Estimates from a network trained on simulations for possibly hypothetical materials:

Compound  Theory  Remark  Separation energy per unit area [J/m2]
2L-AgZrAs₂S₆  ML-r2SCAN+rVV10  this method failed a lab check  0.29
2L-CrSe₃  ML-r2SCAN+rVV10  this method failed a lab check  0.37
2L-Cr₂TlSe₃  ML-r2SCAN+rVV10  this method failed a lab check  0.40
bilayer FeCl3  ML-r2SCAN+rVV10  this method failed a lab check  0.19